Estimates from a network trained on simulations for possibly hypothetical materials (not simulated directly).

ML-HSE06 run on Al2VTe3 (P21/m, No. 11) finished: estimated VBM–CBM gap = 1.5 eV
ML-r²SCAN run on (10-10)-oriented Gd2Zn6Ge3 surface (P-62m, No. 189) finished: work function φ = 3.7 eV
ML-r²SCAN run on NdTa3Cu12Ni3Sn4 (P4/mmm, No. 123) finished: B0 = 142 GPa
ML-r²SCAN run on ScHf3N4 (P63/mmc, No. 194) finished: free-carrier plasma frequency = 5.2 eV
ML-r²SCAN run on Cr4GaB2Rh (P63/mmc, No. 194) finished: electron-phonon resistivity at 300 K = 70 uOhm cm
ML-r2SCAN with HSE06 band edges run on Nb5Si3 contact on GaN(0001) (remark: this method failed a lab check) finished: Ec − EF at the interface = 1.0 eV
ML-r²SCAN run on largely disordered HfRu gate electrode on a-Al2O3 (remark: a learned potential made the glass) finished: ideal work of separation with unrelaxed surfaces = 3.8 J/m²
ML-r²SCAN run on Co2Hf2NbN5 (P-1) (remark: without LO-TO splitting) finished: top zone-centre optical mode = 698 cm-1